Learned estimates of DFT results for real and hypothetical materials (not first-principles results):

| Formula | Symmetry | System | Method | Remark | Result |
|---|---|---|---|---|---|
| a-SiO2/a-HfO2 heterostructure with a ternary oxide interlayer of 75 cation% Cs and 25 cation% Lu | - | - | ML-r²SCAN | a learned potential made the glass; this method failed a lab check; the HfO2 is largely crystalline | V_th shift -1.74 V |
| interface between Ti5Ge3 and AlP(001) | - | - | ML-r²SCAN | - | interface energy E_int 0.6 J/m² |
| P2Te3 | R-3m | Te migration by the vacancy mechanism, charge: -2, path: the easiest | ML-r2SCAN+rVV10 on a learned potential's paths | - | diffusion energy barrier 0.7 eV |
| a-SiO2/a-HfO2 heterostructure with a ternary oxide interlayer of 50 cation% La and 50 cation% Na | - | - | ML-r²SCAN | a learned potential made the glass; this method failed a lab check; the HfO2 is largely crystalline | V_th shift -1.20 V |
| NbN(100)/single-layer antimonene | - | - | ML-r2SCAN+rVV10 with HSE06 band edges | this method failed a lab check | Schottky barrier to the conduction band 0.5 eV |
| Ta-Ca-O glass (cation ratio Ta:Ca = 65:35) | - | - | ML-r2SCAN with HSE06's shift | a learned potential made the glass; this method failed a lab check | predicted Tauc gap energy E_T 4.9 eV |
| Rb3Ca2UTe6 | C2/m | - | ML-r2SCAN+rVV10 | - | predicted E_g 1.0 eV |
| tetragonal LaOF(101) on top of trigonal SiO2(10-10) | - | - | ML-r2SCAN+rVV10 with HSE06 band edges | - | VBO (film relative to the substrate) 1.7 eV |
| CaIrGe | Pnma | (101) surface | ML-RPBE | - | DFT-RPBE adsorption energy E_ads of S -2.0 eV |
| Nb5Pt2O12 | C2/m | - | ML-r²SCAN | - | shear modulus G 63 GPa |
| SrPdMoO6 | P312 | at a temperature of 300 K | ML-r²SCAN | - | phonon thermal conductivity of the isotopically pure crystal 4 W/mK |
| amorphous Sb23La5Te63S9 | - | - | ML-r2SCAN+rVV10 | a learned potential made the glass | gravimetric density 5.6 g/cc |
| Ca5Sb3 on AlGaSb2(110) | - | - | ML-r2SCAN with HSE06 band edges | this method failed a lab check | Schottky barrier to the conduction band 0.4 eV |
| junction between Sn0.09375Ge0.90625 and ZnTe0.125Se0.875, (110) orientation, at the in-plane lattice constant of Ge | - | - | ML-HSE06 + spin-orbit coupling | this method failed a lab check | CBO (second layer relative to the first layer) 0.2 eV |
| tetragonal Zr5Te4(100) deposited on triclinic In4Sn3O12(100) | - | - | ML-r2SCAN+rVV10 with HSE06 band edges | this method failed a lab check | Schottky barrier to the conduction band -0.7 eV |
| P4/mmm TaRu(110) on C2/c ZnSiO3(100) | - | - | ML-r2SCAN+rVV10 with HSE06 band edges | this method failed a lab check | Schottky barrier to the conduction band 1.1 eV |
| Ba2SnS4 | P21/c | (010) surface, from the bulk band edges | ML-r2SCAN+rVV10 | - | VBM depth below vacuum 5.9 eV |
| BaRh2Al5 | Cmmm | - | ML-r²SCAN | - | shear modulus G 41 GPa |
| Ba2Mn18Si3Po14 | P32 | - | ML-r2SCAN+rVV10 | - | conduction-band effective mass 1.4 m₀ |
| junction between Cd0.875Hg0.125Te and Mg0.3125Cd0.6875Te, (001) orientation, at the in-plane lattice constant of GaSb | - | - | ML-HSE06 + spin-orbit coupling | this method failed a lab check | VBO (first layer relative to the second layer) 0.3 eV |
| interface between Au3In and CdS(000-1) | - | - | ML-r²SCAN | - | interface energy E_int 0.3 J/m² |
| a-SiO2/a-HfO2 heterostructure with a ternary oxide interlayer of 75 cation% Zr and 25 cation% Mo | - | - | ML-r²SCAN | a learned potential made the glass; this method failed a lab check; the HfO2 is largely crystalline | V_th shift -0.14 V |
| La3WSi7 | Cmcm | - | ML-r²SCAN | - | predicted E_g 0.0 eV |
| ZnS | P63/mmc | (10-10) surface | ML-r2SCAN+rVV10 | - | VBM depth below vacuum 5.9 eV |